# Estimates from a network trained on simulations for materials that may not exist

Znᵢ in TiY₂O₅ in Pnma was studied in an ML model of the study of a defect (r2SCAN, against HSE06's band edges) (remark: further charges may be stable), where its defect's formation energy in mid-gap, under the growth that favours it equals 1.01 eV.
C_As in In₂CdGeAs₄ in I4̄2m (growth conditions giving the lowest defect formation energy) was studied in ML-r2SCAN+rVV10 with HSE06 band edges (remark: further charges may be stable), where its formation energy with Fermi level in mid gap equals 2.86 eV.